# A fitted model's guesses for real and hypothetical materials (not first-principles results)

## MnClGa2 (I4/mmm)
ML-r2SCAN results
predicted band gap: 0.00 eV